Machine-learning estimates, not calculations

[ML-predicted r2SCAN+rVV10] orthorhombic Ru₂Si(010) deposited on fcc Pt(111): interfacial work of separation = 4.42 J m⁻²
[ML-predicted r2SCAN+rVV10] hexagonal Mg(101̄0) deposited on tetragonal Ni₂B(101): interfacial work of separation = 2.98 J m⁻²
[ML-predicted r2SCAN+rVV10] film of Sn(100) on Ca-terminated CaZrO₃(010) (orthorhombic perovskite type) (remark: this method failed a lab check: a work of adhesion's change between two substrates): interfacial work of separation = 0.69 J m⁻²
[ML-predicted r2SCAN+rVV10] film of Li(110) on ZrC(110) (rock salt type) (remark: this method has passed no lab check, and failed one on pairs that react): interfacial work of separation = 2.35 J m⁻²